Properties predicted by machine learning for possibly hypothetical materials

Compound & Space group & Method & Remark & Result \\
\hline
amorphous Cr52Cu26Ga22 & - & ML-r²SCAN & a learned potential made the glass; the modulus is about 15% above a fully relaxed glass's & Young's modulus E 101 GPa \\
GaCuTeS & P2$_1$/c, #14 & ML-GW (G0W0 from r2SCAN) & - & estimated band gap 1.34 eV \\
Ni$_2$MgF$_6$ & P4$_2$/mnm, #136 & ML-r2SCAN+U & - & effective mass of a hole (m*$_h$) 8.6 m_0 \\
In$_{0.5}$Al$_{0.1875}$Ga$_{0.3125}$As/In$_x$Ga$_{1-x}$As (x = 0.3125) interface, pseudomorphic on GaSb(001) & - & ML-HSE06 + SOC & this method failed a lab check & conduction band offset E$_c$(second layer) − E$_c$(first layer) -0.18 eV \\